Surrogate-model predictions

Formula; Space group; Case; Functional; Remark; Result
cuprite (Cu2O); -; nearest-neighbor Sc_Cu–In_Cu pair; ML-estimated HSE06 hybrid DFT; shallow levels aren't counted; (0/1+) level's depth below the conduction band minimum 0.43 eV
alpha-GaN; -; nearest-neighbor Re_Ga–Li_Ga pair; ML-estimated HSE06 hybrid DFT; shallow levels aren't counted; (0/1+) level's depth below the conduction band minimum 1.9 eV
zinc-blende SiGe; #216; nearest-neighbor Sb_Si–K_Ge pair, an ordered alloy; ML-estimated HSE06 hybrid DFT; shallow levels aren't counted; (2-/1-) level's depth below the conduction band minimum 0.32 eV
cubic Sc2O3; Ia-3; Zn on Sc's site next to interstitial Mn; ML-predicted HSE06 hybrid DFT; shallow levels aren't counted; (1+/2+) level's depth below the conduction band minimum 3.48 eV
zinc-blende GaAs; -; nearest-neighbor Se_As–F_As pair; ML-estimated HSE06 hybrid DFT; shallow levels aren't counted; (1+/3+) level's depth below the conduction band minimum 1.02 eV
rhombohedral LaAlO3; #167; nearest-neighbor Mn_La–F_O pair; surrogate HSE06 hybrid DFT; shallow levels aren't counted; (0/1+) level's depth below the conduction band minimum 3.41 eV
fluorite CaF2; -; nearest-neighbor V_F–Zr_Ca pair; ML-predicted HSE06 hybrid DFT; shallow levels aren't counted; (1+/2+) level's depth below the conduction band minimum 2.95 eV
rutile SnO2; #136; nearest-neighbor Si_Sn–As_Sn pair; ML-estimated HSE06 hybrid DFT; shallow levels aren't counted; (1+/2+) level's depth below the conduction band minimum 2.51 eV
monoclinic HfO2; #14; nearest-neighbor Fe_i–C_O pair; ML-HSE06 hybrid DFT; shallow levels aren't counted; (1-/0) level's depth below the conduction band minimum 2.12 eV
monoclinic HfZrO4; #7; nearest-neighbor Si_Hf–Na_Zr pair, an ordered alloy; ML-estimated HSE06 hybrid DFT; shallow levels aren't counted; (3-/1-) level's depth below the conduction band minimum 3.76 eV
tetragonal SrTiO3; -; nearest-neighbor Nb_Sr–La_Sr pair; ML-HSE06 hybrid DFT; shallow levels aren't counted; (2+/3+) level's depth below the conduction band minimum 0.65 eV
zinc-blende ZnSe; F-43m; As on Zn's site next to Cd on Zn's site; surrogate HSE06 hybrid DFT; shallow levels aren't counted; (1-/0) level's depth below the conduction band minimum 0.68 eV
tetragonal ZrSiO4; #141; nearest-neighbor Sr_Zr–Na_Si pair; ML-HSE06 hybrid DFT; shallow levels aren't counted; (3-/2-) level's depth below the conduction band minimum 4.3 eV
cubic ZnTe; #216; nearest-neighbor Co_i–In_Zn pair; surrogate HSE06 hybrid DFT; shallow levels aren't counted; (1+/2+) level's depth below the conduction band minimum 0.59 eV
monoclinic ZrO2; #14; vanadium in an interstitial position neighboring H in an interstitial position; ML-predicted HSE06 hybrid DFT; shallow levels aren't counted; (3+/4+) level's depth below the conduction band minimum 3.01 eV
hexagonal La2O3; P-3m1; Mg on La's site next to Zr on La's site; surrogate HSE06 hybrid DFT; shallow levels aren't counted; (2-/0) level's depth below the conduction band minimum 0.43 eV